Estimated by a model fitted to DFT

GaSb, interstitially diffusing P carrying total charge +1, zinc-blende / ML-predicted HSE06 / migration barrier: 0.65 eV
4H-SiC, B on Si's site next to F on C's site / estimated HSE06 (remark: shallow levels aren't counted) / transition level above valence band (+1/0): 1.9 eV
hexagonal La2O3, vacancy on the O sublattice with Mg substituting for La as its nearest neighbour / ML-predicted HSE06 / energy gain upon Mg_La(-1) + v_O(-2) → Mg_La–v_O(-3): -0.15 eV
HfZrO4 [Pc], nearest-neighbor pair of a P atom occupying a Hf site and substitutional C on the Hf sublattice, an ordered alloy / surrogate HSE06 / binding energy of the complex formed via C_Hf(-4) + P_Hf(-3) → C_Hf–P_Hf(-7): -0.07 eV
bulk 2H-MoS2, Mg at a site normally held by Mo immediately neighbouring the Ta-on-Mo substitution / ML-predicted HSE06 (remark: shallow levels aren't counted) / energy of the -3/-4 transition below the conduction band bottom: 0.06 eV
wurtzite AlN, C at an interstitial site and Y substituting for Al side by side / ML-estimated HSE06 / fixed-charge binding energy for Y_Al(0) + C_i(0) → Y_Al–C_i(0): 0.54 eV
rhombohedral LaAlO3, nearest-neighbor pair of Fe replacing an Al atom and a C atom occupying an Al site / surrogate HSE06 (remark: shallow levels aren't counted) / E(+4/+3) − E_VBM: 0.21 eV
monoclinic HfO2 [P21/c], Ti on Hf's site next to interstitial Na / ML-estimated HSE06 / complex binding energy for total charge +1: 0.38 eV
CoSi2 [Fm-3m], vacancy-mediated O diffusion, fluorite-type, on Co's site, paired with a vacancy of Co / surrogate r2SCAN / diffusion barrier: 3.52 eV
bixbyite In2O3, C at a site normally held by In adjacent to Zr at a site normally held by In / surrogate HSE06 / binding energy (positive if they attract) (between neutral defects): 0.2 eV
C [Fd-3m], single P atom replacing C and H at an interstitial site side by side / estimated HSE06 (remark: shallow levels aren't counted) / position of the +2/+1 level above the VBM: 0.53 eV
zinc-blende GaAs [F-43m], complex of substitutional silver on the gallium sublattice and a V_Ga vacancy / ML-estimated HSE06 / binding energy (positive if they attract) (Ag_Ga(0) + v_Ga(0) → Ag_Ga–v_Ga(0)): 0.95 eV
β-Si3N4, complex of P at a N site and a Sb_Si substitution / ML-HSE06 / binding energy (positive if they attract) (P_N(-2) + Sb_Si(-1) → P_N–Sb_Si(-3)): 1.19 eV
low quartz (SiO2), interstitial K atom with the Sr_Si substitutional defect as its nearest neighbour / ML-HSE06 / binding energy of the neutral pair: 7.12 eV
β-Ga2O3, first-neighbour pair formed by the In-on-Ga substitution and one Mo atom in place of a host Ga atom / ML-HSE06 / pair binding energy for a Fermi level at the host's own trapped hole's level: -0.08 eV
germanium, Ag_Ge-Cl_i pair / ML-HSE06 (remark: shallow levels aren't counted) / transition level below conduction band (0/-1): 0.29 eV